1. InTaO4 in P2/c, Ti on Ta's site, in the growth that favours it most: ML-r2SCAN with HSE06 band edges (remark: further charges may be stable) defect formation enthalpy with the Fermi energy at midgap 0.25 eV
2. Y2O3–TeO2–Ta2O5 glass (36.4 mol% Y2O3, 48.5 mol% TeO2, 15.2 mol% Ta2O5): ML-r2SCAN+rVV10 (remark: a learned potential made the glass) ρ 5.97 g/cc
3. WRu in C2/m, (001) surface: ML-r2SCAN work function Φ 4.62 eV
4. B20H24N2O14Na2 in P-1, (001) slab, from the bulk band edges: ML-r2SCAN+rVV10 valence band maximum below the vacuum level 6.47 eV
5. HfScTaTi3N5 in Cmmm: ML-r2SCAN, quasi-harmonic to first order direction-averaged linear expansion coefficient α_L(300 K) computed with the r2SCAN functional 6.8 ppm/°C
6. Ta3Os in contact with a-HfO2: ML-r2SCAN (remark: a learned potential made the glass) W_sep (unrelaxed) 3.47 J m-2
7. NaBiF6 in R-3, O on Bi's site: ML-r2SCAN with HSE06 band edges (remark: further charges may be stable) (+/0) charge transition level above the VBM 2.21 eV
8. In0.1875Al0.8125As0.8125P0.1875/In0.375Ga0.625P on InP(001): ML-HSE06 + SOC (remark: this method failed a lab check) VBO (In0.1875Al0.8125As0.8125P0.1875 relative to In0.375Ga0.625P) -0.17 eV
9. VCrPd14 in P4/mmm: ML-r2SCAN formation energy per atom -0.13 eV atom⁻¹
10. CdAu2SnS4 in Pmma, temperature: 300: ML-r2SCAN+rVV10 mean κ_lat at 300 K with no phonon–isotope scattering (r2SCAN phonon BTE) 2.67 W/(m K)
11. K2MgBe2Se4 in C2/m, point defect N_Se: ML-r2SCAN+rVV10 with HSE06 band edges (remark: further charges may be stable) (0/-) charge transition level above the VBM 0.64 eV
12. Gd2Y2Al3Ga3Co2 in P63/mmc: ML-r2SCAN ħω_p 2.11 eV
13. Ta2Pd3Te5 bilayer: ML-r2SCAN+rVV10 (remark: this method failed a lab check) interlayer separation energy 0.355 J m-2
14. Sc3GeN2 in P6_3/mmc, (21-30) slab: ML-r2SCAN work function Φ 2.84 eV
15. amorphous Sc53Si31W9Cu7 oxynitride with 20% N: ML-r2SCAN+rVV10 (remark: a learned potential made the glass) ΔE_form -2.87 eV atom⁻¹
16. In3Ti2N4 in Cm, (001) slab: ML-r2SCAN surface energy per unit area 0.34 J m-2
17. TlBiS3 in Pnma: ML-r2SCAN (remark: without LO-TO splitting) ω_max(Γ) 312 cm-1
18. Hf2Ga/BP(110) interface: ML-r2SCAN with HSE06 band edges (remark: this method failed a lab check) electron Schottky barrier 1.17 eV
19. CuAlO2 in R-3m, vanadium replacing Cu: ML-r2SCAN with HSE06 band edges (remark: further charges may be stable) (0/-) charge transition level above the VBM 3.14 eV
20. CrCoAlB2 in Amm2: ML-r2SCAN bulk modulus B_0 235 GPa
21. Sc2MgPtO6 in P21/c, Pt on Sc's site: ML-HSE06 (remark: further charges may be stable) (+/0) charge transition level above the VBM 1.63 eV
22. Rb4SrU3O12 in Im-3m: ML-HSE06 estimated electronic band gap 3.92 eV
23. CdAlAsSe in R3m, point defect Vac_As: ML-r2SCAN+rVV10 with HSE06 band edges (remark: further charges may be stable) (0/-) charge transition level above the VBM 1.41 eV
24. Rb3Tl7Sn6As2S14 in C2, temperature: 300: ML-r2SCAN+rVV10 mean κ_lat at 300 K with no phonon–isotope scattering (r2SCAN phonon BTE) 0.272 W/(m K)
25. Mg2Fe2Re2O9 in C2/m: ML-r2SCANh (remark: without LO-TO splitting) ω_max(Γ) 796 cm-1
26. Ba3CrZr2O9 in P-1: ML-r2SCAN+U hole eff. mass 4.7 m0
27. Rb4Mg3F10 in I4/mmm: ML-r2SCAN hole eff. mass 9.6 m0
28. hexagonal Hf(0001)/cubic PbS(111) interface, lattice match 4: ML-r2SCAN+rVV10 with HSE06 band edges (remark: this method failed a lab check) electron Schottky barrier -0.24 eV
29. CdInAsTe in Pmn2_1: ML-r2SCAN electron effective mass m* 0.054 m0
30. monolayer GaS on Ru(0001): ML-r2SCAN+rVV10 with HSE06 band edges (remark: this method failed a lab check) electron Schottky barrier 0.82 eV
31. Ta2VPd12Al in P-6m2: ML-r2SCAN ħω_p 2.30 eV
32. ZnAl2O4 in I-4, point defect Vac_Al, growth conditions most conducive to defect formation: ML-r2SCAN with HSE06 band edges (remark: further charges may be stable) defect formation enthalpy with the Fermi energy at midgap 5.88 eV